Surrogate-model predictions

| Crystal | Theory | Remark | Work of separation [J/m²] |
|---|---|---|---|
| fcc Pt(110)/CrB-type NiB(010) stack | ML-r²SCAN+rVV10 | - | 4.32 |
| cubic V3Si(100)/TaN(10-10) [P-6m2] stack | ML-r²SCAN+rVV10 | - | 2.93 |
| C15 PrMg2(111)/cubic CoSi(100) stack | ML-r²SCAN+rVV10 | - | 2.93 |
| cubic TiN(100)/kesterite Cu2ZnSnS4(001) stack | ML-r²SCAN+rVV10 | this method failed a lab check: work of separation | 0.96 |
| CrB-type TaB(001)/orthorhombic TaNi3(010) stack | ML-r²SCAN+rVV10 | - | 5.4 |
| hexagonal MoTe2(0001)/trigonal Sm2O2S(01-11) stack | ML-r²SCAN+rVV10 | - | 0.28 |
| cubic Laves phase YPt2(111)/bcc K(110) stack | ML-r²SCAN+rVV10 | - | 1.42 |
| P63/mmc Pt2B(0001) on Pnma GdAlO3(100) | ML-r²SCAN+rVV10 | this method failed a lab check: work of separation | 1.89 |
| Cu3Au-type PaIr3(110)/half-Heusler YNiSb(110) stack | ML-r²SCAN+rVV10 | this method failed a lab check: work of separation | 3.55 |
| hexagonal TaSi2(0001)/413 MAX phase AlTi4N3(0001) stack | ML-r²SCAN+rVV10 | - | 5.18 |
| Co(0001) on O-ended PtCoO2(0001) (delafossite type) | ML-r²SCAN+rVV10 | this method has passed no lab check, and failed one on pairs that react | 3.39 |
| Ba(110) on ZrSi(111) (FeB structure) | ML-r²SCAN+rVV10 | this method has passed no lab check, and failed one on pairs that react | 1.53 |
| trigonal CdAs2O6(10-11)/tetragonal HgCdTe2(100) [zincblende (110)] stack | ML-r²SCAN+rVV10 | - | 0.48 |
| hexagonal WC(10-10)/hexagonal CrSi2(10-10) stack | ML-r²SCAN+rVV10 | this method failed a lab check: work of separation | 3.79 |
| orthorhombic TiGe2(010)/rhombohedral NiBr2(0001) stack | ML-r²SCAN+rVV10 | this method failed a lab check: work of separation | 0.33 |
| Ta(110) on MoC(10−10) (tungsten carbide structure) | ML-r²SCAN+rVV10 | this method has passed no lab check, and failed one on pairs that react | 6.34 |
| orthorhombic CuTe(001)/monoclinic LaNbO4(110) stack | ML-r²SCAN+rVV10 | this method failed a lab check: work of separation | 0.42 |
| Pm-3m NdCd(100) on Pm-3m TmMg(100) | ML-r²SCAN+rVV10 | - | 2.74 |
| tetragonal ZrH2(112)/cubic Co2MnSi(110) stack | ML-r²SCAN+rVV10 | - | 2.8 |
| monoclinic Nb2Se(100)/fcc Cu(100) stack | ML-r²SCAN+rVV10 | - | 2.28 |
| TiO2(100) [P4_2/mnm]/trigonal SiO2(10-11) stack | ML-r²SCAN+rVV10 | - | 2.39 |
| cubic LaSb(100)/scheelite CaWO4(101) stack | ML-r²SCAN+rVV10 | this method failed a lab check: work of separation | 0.75 |
| tetragonal Mo5Si3(110)/orthorhombic InBr(010) stack | ML-r²SCAN+rVV10 | this method failed a lab check: work of separation | 1.5 |
| zinc-blende ZnTe(110)/cubic Cs2GeF6(111) stack | ML-r²SCAN+rVV10 | - | 0.15 |
| Pm-3m RuAl(111) on I4/mmm TiAl3(101) | ML-r²SCAN+rVV10 | - | 5.67 |
| cubic Rb2PtCl6(110)/orthorhombic BaTiO3(010) stack | ML-r²SCAN+rVV10 | - | 0.32 |
| cubic SrHg(110)/orthorhombic YGe(010) stack | ML-r²SCAN+rVV10 | - | 1.42 |
| monoclinic Pt3Si(110)/monoclinic CuNbO3(021) stack | ML-r²SCAN+rVV10 | this method failed a lab check: work of separation | 1.23 |
| cubic HfRu(100)/tetragonal BaNb7O9(001) stack | ML-r²SCAN+rVV10 | - | 2.47 |
| hexagonal Co(0001)/α-SeO2(100) stack | ML-r²SCAN+rVV10 | this method failed a lab check: work of separation | 1.12 |
| bcc Cr(100)/cubic V3Sb(110) stack | ML-r²SCAN+rVV10 | - | 4.2 |
| orthorhombic BaZnF4(010)/tetragonal Ba2ZrO4(001) stack | ML-r²SCAN+rVV10 | - | 0.71 |